# Values estimated by a neural network for real and hypothetical materials

Calculations on Zn0.4375Cd0.5625Se/AlAs0.25Sb0.75 on InP(001) with ML-HSE06 with spin–orbit coupling yield a predicted Eg(Zn0.4375Cd0.5625Se) of 1.69 eV. With ML-r2SCAN, we obtain for cubic GaIr6Y12 (Im-3, No. 204) a bulk/shear modulus ratio of 2.43. Calculations on Y2Pt2Bi (P4/mbm) with ML-r2SCAN yield an interband part of Im ε(ω) at a photon energy of 1.5 eV of 25.3. With ML-r2SCAN, we obtain for orthorhombic NaSN (Pmmn, No. 59) a predicted V(∂Eg^dir/∂V) of 0.38 eV. Calculations on tetragonal Al2PdPtY (P4/nmm, No. 129) with ML-r2SCAN yield an ε1 at 633 nm of -9.0. Calculations on trigonal GaCu2Si6Ni9Au2 (P321, No. 150) with ML-r2SCAN+rVV10 yield a lowest volume plasmon energy Ep of 18.4 eV. With ML-r2SCAN, we obtain for orthorhombic IrAuNb4 (Cmmm, No. 65) an ε1 at 633 nm of -5.2. Calculations on orthorhombic CrGe (Cmcm, No. 63) with ML-r2SCAN yield an elastic stiffness C11 of 170 GPa.